Surrogate-model predictions

* cubic CoSi(100)/hexagonal Ta2GaC(0001) junction: ML-r2SCAN+rVV10 work of separation 4.71 J/m2
* tetragonal BaWO4(112)/tetragonal TmOI(001) junction: ML-r2SCAN+rVV10 work of separation 0.28 J/m2
* orthorhombic Sr3GeO(100)/orthorhombic YAlO3(100) junction: ML-r2SCAN+rVV10 work of separation 1.16 J/m2
* hexagonal BaNiO3(10-10)/wurtzite-derived Mg2PN3(100) junction: ML-r2SCAN+rVV10 work of separation 1.15 J/m2
* Cu3Au-type HfIr3(100)/cubic ZnSe(110) junction: ML-r2SCAN+rVV10 (remark: this method failed a lab check: work of separation) work of separation 2.21 J/m2
* cubic YZn(111)/hexagonal ScB2(10-11) junction: ML-r2SCAN+rVV10 work of separation 2.86 J/m2
* tetragonal Ta2Se(001)/rhombohedral perovskite CsGeI3(11-20) junction: ML-r2SCAN+rVV10 (remark: this method failed a lab check: work of separation) work of separation 0.23 J/m2
* tetragonal Mo5Si3(100)/monoclinic TaSb2(10-1) junction: ML-r2SCAN+rVV10 work of separation 2.05 J/m2
* P6/mmm TiB2(10-12) on Pm-3n Mo3Si(100): ML-r2SCAN+rVV10 work of separation 4.41 J/m2
* Sb(0001) deposited on NbN(110): ML-r2SCAN+rVV10 (remark: this method has passed no lab check, and failed one on pairs that react) work of separation 1.35 J/m2
* face-centered cubic Al(111)/WC-type ZrTe(10-11) junction: ML-r2SCAN+rVV10 work of separation 2.11 J/m2
* Immm Rb2PtS2(001) on Fm-3m CdO(100): ML-r2SCAN+rVV10 work of separation 0.42 J/m2
* orthorhombic NbB(111)/cubic ZrRu(100) junction: ML-r2SCAN+rVV10 work of separation 5.2 J/m2
* trigonal Ti6O(10-10)/SiO2(001) [P41212] junction: ML-r2SCAN+rVV10 (remark: this method failed a lab check: work of separation) work of separation 3.64 J/m2
* cubic PbSe(111)/monoclinic SrGeO3(10-1) junction: ML-r2SCAN+rVV10 work of separation 0.43 J/m2
* Cu3Au-type HfIr3(100)/monoclinic As2S3(010) junction: ML-r2SCAN+rVV10 (remark: this method failed a lab check: work of separation) work of separation 2.75 J/m2
* tetragonal TiAl(001)/trigonal MgBe2N2(0001) junction: ML-r2SCAN+rVV10 (remark: this method failed a lab check: work of separation) work of separation 2 J/m2
* Re(0001) on LaAlO3(10−14) (rhombohedral perovskite structure): ML-r2SCAN+rVV10 (remark: this method failed a lab check: a work of adhesion's change between two substrates) work of separation 1.5 J/m2
* SiO2(100) [P41212]/cubic GaSb(110) junction: ML-r2SCAN+rVV10 work of separation 1.58 J/m2
* Ir(111) deposited on Ta-terminated Ta2N(0001): ML-r2SCAN+rVV10 (remark: this method has passed no lab check, and failed one on pairs that react) work of separation 6.78 J/m2
* Fd-3m NdMg2(110) on Fd-3m LaMg2(100): ML-r2SCAN+rVV10 work of separation 1.76 J/m2
* tetragonal Sr2Nb5O9(001)/monoclinic TiS3(001) junction: ML-r2SCAN+rVV10 (remark: this method failed a lab check: work of separation) work of separation 1.15 J/m2
* Hf(0001) on AlF3(01−12) (rhombohedral trifluoride structure): ML-r2SCAN+rVV10 (remark: this method failed a lab check: a work of adhesion's change between two substrates) work of separation 1.06 J/m2
* Pbam Bi2Al4O9(100) on I-42m Cu2CdSnS4(001): ML-r2SCAN+rVV10 work of separation 0.44 J/m2
* Ag(001) deposited on MoB(112): ML-r2SCAN+rVV10 (remark: this method has passed no lab check, and failed one on pairs that react) work of separation 2.32 J/m2
* cubic Co2MnSi(110)/tetragonal Zr2Si(001) junction: ML-r2SCAN+rVV10 work of separation 3.84 J/m2
* Cmcm SrSn(001) on Fm-3m Pd(111): ML-r2SCAN+rVV10 work of separation 2.59 J/m2
* hexagonal SrAg5(11-21)/trigonal TiSe2(0001) junction: ML-r2SCAN+rVV10 work of separation 1.13 J/m2
* cubic ZrRh3(100)/tetragonal BaWO4(001) junction: ML-r2SCAN+rVV10 (remark: this method failed a lab check: work of separation) work of separation 1.57 J/m2
* Im-3m Mo(110) on Cmcm CaPtO3(010): ML-r2SCAN+rVV10 (remark: this method failed a lab check: work of separation) work of separation 2.34 J/m2
* tetragonal YSi2(103)/cubic AlP(110) junction: ML-r2SCAN+rVV10 (remark: this method failed a lab check: work of separation) work of separation 0.95 J/m2
* tetragonal Nb5Si3(101)/cubic Pd3Sn(111) junction: ML-r2SCAN+rVV10 work of separation 3.31 J/m2